Throughout this document, values are a machine-learned model's estimates of what the named functional would produce, not calculations or measurements. Some random noise has been added.

For Zr_W-Niᵢ in 2H-WSe₂, we find the ML-HSE06 association energy (> 0 is attractive) for neutral defects to be 1.8 eV.
We consider interstitial Cr next to interstitial Li in rutile TiO2 (P42/mnm), for which the ML-HSE06 binding energy Eb (> 0 is attractive) for neutral pair from neutral constituents is about 0.4 eV.
The ML-r²SCAN result for the interface segregation energy of interstitial iron at the buried interface of Er-covered Si(110) (remark: an idealized interface) is -2.3 eV.
ML-HSE06 E_bind (neutral pair from neutral constituents, positive if bound) for a pair made of interstitial Ag and a Ga dopant on a Ge site in zinc-blende Si0.5Ge0.5 (F-43m, #216, an ordered alloy): 1.2 eV.
[ML-HSE06] The binding energy (positive if they attract) (between neutral defects) for the S-Sr pair (S$_{\mathrm{Ge}}$–Sr$_{\mathrm{Si}}$) in zinc-blende SiGe (F$\bar{4}$3m, an ordered alloy) is 3.3 eV.
